At the ML-r²SCAN+rVV10 level, non-crystalline Si$_{25}$Ge$_{7.4}$Mg$_{1.4}$O$_{66.2}$ (remark: a learned potential made the glass) shows a formation energy relative to the pure elements of -2.68 eV/atom.

According to ML-HSE06, substitutional sulfur on the nitrogen site (S$_{N}$) in Sr$_2$TaN$_3$ (strontium tantalum nitride) (space group No. 15) (remark: further charges may be stable) has an acceptor level (0/-) above E$_v$ of 2.96 eV.